Within ML-HSE06 with spin–orbit coupling, In$_{0.8125}$Ga$_{0.1875}$As$_{0.0625}$P$_{0.9375}$/In$_{0.5}$Al$_{0.375}$Ga$_{0.125}$As$_{0.875}$Sb$_{0.125}$, coherently strained to (001)-oriented AlAs$_{0.5}$Sb$_{0.5}$ (remark: this method failed a lab check) is found to have a valence band discontinuity ΔE$_{v}$ (positive if higher in the first layer) of -0.30 eV.

Pd with Sr in solid solution (550 K) was studied in ML-r²SCAN, where its intergranular segregation free energy equals -1.09 eV.

Within ML-r²SCAN, a-ZrO$_{2}$ covered by largely disordered AlTl (remark: a learned potential made the glass; this method failed a lab check) is found to have an effective gate work function φ$_{m}$,eff of 3.62 eV.

Within ML-r²SCAN, Hf$_{5}$Ca$_{6}$O$_{18}$ [#148] is found to have a modulus of rigidity (G) of 67 GPa.

Sr$_{\mathrm{i}}$ in Sn$_{7}$ZnMg$_{7}$Sr$_{8}$Ge [#62] (at the chemical potential limit most favorable to the defect) was studied in ML-r2SCAN with HSE06 band edges (remark: further charges may be stable), where its defect formation energy at mid-gap equals 3.07 eV.

Be$_{2}$C(111) on top of trigonal La$_{2}$O$_{3}$(0001) was studied in ML-r2SCAN+rVV10 with HSE06 band edges, where its valence band discontinuity ΔE$_{v}$ (positive if higher in the film) equals 3.38 eV.

Within ML-r2SCAN+rVV10, a RbErO$_{2}$(10$\bar{1}$4)/CoF$_{2}$(101) stack (remark: this method failed a lab check) is found to have a W$_{sep}$ of 0.97 J m⁻².

a-Se$_{73}$Ta$_{18}$Ge$_{9}$ was studied in ML-r2SCAN with HSE06's shift (remark: a learned potential made the glass; this method failed a lab check), where its predicted optical gap E$_{opt}$ from Tauc extrapolation equals 1.61 eV.

Within ML-HSE06, a-Si$_{0.49}$Mg$_{0.33}$Ti$_{0.18}$O$_{x}$N$_{y}$ (N/(N+O) = 0.35) (remark: a learned potential made the glass) is found to have a predicted E$_{g}$ (with band tails) of 3.26 eV.

Within ML-r2SCAN+rVV10, amorphous BaO-doped ZrO$_{2}$ (22 mol% BaO) (remark: a learned potential made the glass) is found to have a Young's modulus E of 100 GPa.

PbSnO$_{3}$/KTaO$_{3}$, coherently strained to (001)-oriented NaNbO$_{3}$ was studied in an ML model of a dielectric-dependent hybrid with spin–orbit coupling (remark: this method failed a lab check), where its conduction band discontinuity ΔE$_{c}$ (positive if higher in the second layer) equals -0.13 eV.

Within ML-r²SCAN, amorphous Si42Sr32Al21Sc5 oxide (remark: a learned potential made the glass) is found to have a formation energy E$_{f}$ of -3.18 eV/atom.